* GaAlSi₂As₂ in Pmn2₁, Sb atom occupying a Ga lattice site: ML-HSE06 (remark: further charges may be stable) charge-state transition level (0/+1) referenced to the VBM 1.02 eV
* HfO₂ in P2₁/c, Nb atom occupying a Hf lattice site: ML-PBE0 (remark: further charges may be stable) charge-state transition level (0/+1) referenced to the VBM 3.87 eV